Values estimated by a neural network for possibly hypothetical materials (not simulated directly).

cubic C₄Hf₄Os₃W₃ (space group Fm-3m) by ML-r2SCAN -> widest phononic band gap 262 cm^-1
tetragonal In₅LaPt (space group P4/mmm) by ML-r2SCAN -> widest phononic band gap 1 cm^-1
trigonal Cl₄O₂Tm₂Zn (space group P-3m1) by ML-r2SCAN -> widest phononic band gap 71 cm^-1
rhombohedral ErKS₂ (space group R-3m) by ML-r2SCAN -> widest phononic band gap 13 cm^-1
Sc5O6(BO3) (space group Cmc21) by ML-r2SCAN -> widest phononic band gap 235 cm^-1
tetragonal C₂NTi₆ (space group P4₂/mnm) by ML-r2SCAN -> widest phononic band gap 127 cm^-1
Y6Al2Ga3SnS17 (space group P21) by ML-r2SCAN -> widest phononic band gap 28 cm^-1
SmCoO3 (space group P3m1) by ML-r²SCAN+U -> widest phononic band gap 20 cm^-1
Mg2(BF4)F3 (space group Pnma) by ML-r²SCAN+rVV10 -> widest phononic band gap 200 cm^-1
rhombohedral CoCr₂F₁₆Ti₂ (space group R-3) by ML-r²SCAN+U -> widest phononic band gap 53 cm^-1
monoclinic C₁₄H₂₀O₃S (space group C2) by ML-r2SCAN -> widest phononic band gap 1286 cm^-1
orthorhombic GaIn₃O₁₂Sc₄ (space group Pcca) by ML-r2SCAN -> widest phononic band gap 5 cm^-1